compound & space group & system & method & remark & acceptor ionization energy (0/-1) [eV] \\
\hline
LiMg2AlS4 & I-4 & I on S's site & ML-r2SCAN+rVV10 with HSE06 band edges & further charges may be stable & 4.12 \\
Ag2LiPO4 & I-4 & Ag vacancy & ML-r2SCAN with HSE06 band edges & further charges may be stable & 1.15 \\
Os2Si3 (osmium sesquisilicide) & Pbcn, #60 & Sn substitutional on Si (Sn_Si) & ML-DD-RSH-CAM & further charges may be stable & 1.42 \\
GeS2 (germanium disulfide) & I4_1/acd, #142 & F substitutional on S (F_S) & ML-r2SCAN+rVV10 with HSE06 band edges & further charges may be stable & 1.98 \\
MgZn3S4 & P-43m, #215 & Li substitutional on Zn (Li_Zn) & ML-DFT-HSE06 & further charges may be stable & 0.35 \\
BaBi2Nb2O9 (barium bismuth niobate) & Cmc2_1, #36 & W substitutional on Nb (W_Nb) & ML-r2SCAN with HSE06 band edges & further charges may be stable & 3.51 \\
YAlN2 & I-42d, #122 & Os substitutional on N (Os_N) & ML-DFT-HSE06 & further charges may be stable & 2.30 \\
AgZn2GaSe4 & I-42m, #121 & Cr substitutional on Ga (Cr_Ga) & ML-r2SCAN with HSE06 band edges & further charges may be stable & 1.39 \\
BaLa2Sc2O7 & P4_2/mnm, #136 & K substitutional on Ba (K_Ba) & ML-DD-RSH-CAM & further charges may be stable & 1.44 \\
Ca2TiSnSi2O10 & P-1, #2 & N substitutional on O (N_O) & ML-r2SCAN with HSE06 band edges & further charges may be stable & 2.15 \\
BaSeO3 & R3m & Se vacancy & ML-DFT-r2SCAN & further charges may be stable & 2.17 \\
SrGe2O2N2 & Pbcn, #60 & Se substitutional on N (Se_N) & ML-DFT-HSE06 & further charges may be stable & 3.49 \\
MgBiSbTe & R3m & Sb on Te's site & ML-DFT-HSE06 & further charges may be stable & 0.00 \\
AgGaSiS4 & I-4 & Mg on Ga's site & ML-DFT-HSE06 & further charges may be stable & 0.35 \\
Cd2MgSiSe4 & I-42m & Pt on Mg's site & ML-DFT-HSE06 & further charges may be stable & 0.93 \\
Sr3TiGe2O9 & P-3m1, #164 & Cr substitutional on Ge (Cr_Ge) & ML-r2SCAN with HSE06 band edges & further charges may be stable & 1.90 \\
BaBe(PO4)F & P21/c & Sb on O's site & ML-DD-RSH-CAM & further charges may be stable & 6.10 \\
MgZn3O4 & Pmn2_1, #31 & Se substitutional on O (Se_O) & ML-DFT-HSE06 & further charges may be stable & 4.06 \\
MgZnSe2 & I-42d, #122 & Zn antisite on the Se site (Zn_Se) & ML-DFT-HSE06 & further charges may be stable & 2.82 \\
K2CaMgAs2 & P-4m2 & Si on As's site & ML-r2SCAN with HSE06 band edges & further charges may be stable & 1.05 \\
Bi2S6O21 & P-1, #2 & N substitutional on O (N_O) & ML-DFT-HSE06 & further charges may be stable & 1.87 \\
CoMoSe26S2 & C2/m, #12 & Se vacancy (V_Se) & ML-DFT-HSE06 & further charges may be stable & 0.90 \\
Sc2O3 & Ia-3 & Al on Sc's site & ML-r2SCAN with HSE06 band edges & further charges may be stable & 5.49 \\
Cu2BeSiS4 & I-42m, #121 & Pd substitutional on Si (Pd_Si) & ML-r2SCAN with HSE06 band edges & further charges may be stable & 0.94 \\
Zn2In2SbTe2As & P-1, #2 & Sn substitutional on Sb (Sn_Sb) & ML-DD-RSH-CAM & further charges may be stable & 0.17 \\
BaAgTeF & P4/nmm, #129 & N substitutional on Te (N_Te) & ML-DFT-HSE06 & further charges may be stable & 0.90 \\
BaMg2Sb2 & P-3m1, #164 & O substitutional on Sb (O_Sb) & ML-DFT-HSE06 & further charges may be stable & 1.29 \\
InAl3P4 & P-43m & Mg on Al's site & ML-r2SCAN with HSE06 band edges & further charges may be stable & 0.13 \\
AgMg2GaS4 & I-42m, #121 & Li substitutional on Mg (Li_Mg) & ML-r2SCAN with HSE06 band edges & further charges may be stable & 0.80 \\
LaMg2NbN4 & Pmn21 & Nb on Mg's site & ML-r2SCAN with HSE06 band edges & further charges may be stable & 3.23 \\
BeNiGe2P4 & I-4, #82 & Ni vacancy (V_Ni) & ML-r2SCAN with HSE06 band edges & further charges may be stable & 0.42 \\
trirutile zinc tantalate & - & N substitutional on O (N_O) & ML-DFT-HSE06 & further charges may be stable & 1.38 \\